{"compound": "Mg8RhIn5", "space_group": "#220", "method": "ML-DFT-r2SCAN", "estimated VBM–CBM gap [eV]": 0.00}
{"compound": "S3RuPd2Ga3", "space_group": "#189", "method": "ML-DFT-r2SCAN", "estimated VBM–CBM gap [eV]": 0.00}
{"compound": "Sc8Ge3BiTe4", "space_group": "#166", "method": "ML-DFT-r2SCAN", "estimated VBM–CBM gap [eV]": 0.00}
{"compound": "NiSbAsO4", "space_group": "#26", "method": "ML-r2SCAN+U", "estimated VBM–CBM gap [eV]": 2.82}
{"compound": "Pa2PtSeCl14", "space_group": "#4", "method": "ML-r2SCAN+rVV10", "estimated VBM–CBM gap [eV]": 1.68}
{"compound": "Ba4SrZr2N6", "space_group": "Cc", "method": "ML-DFT-r2SCAN", "estimated VBM–CBM gap [eV]": 1.95}
{"compound": "Ag2CuP2O7", "space_group": "#15", "method": "ML-r2SCAN+U", "estimated VBM–CBM gap [eV]": 1.65}
{"compound": "Mo(O2)F5", "space_group": "#87", "method": "ML-r2SCAN+rVV10", "estimated VBM–CBM gap [eV]": 1.21}
{"compound": "KAgGeF6", "space_group": "P312", "method": "ML-DFT-r2SCAN", "estimated VBM–CBM gap [eV]": 3.37}
{"compound": "Sr2CaZn9", "space_group": "R-3m", "method": "ML-DFT-r2SCAN", "estimated VBM–CBM gap [eV]": 0.00}
{"compound": "Zr4Mo2N", "space_group": "#141", "method": "ML-DFT-PBEsol", "estimated VBM–CBM gap [eV]": 0.00}
{"compound": "GdHfTaO6", "space_group": "Pna21", "method": "ML-DFT-r2SCAN", "estimated VBM–CBM gap [eV]": 4.59}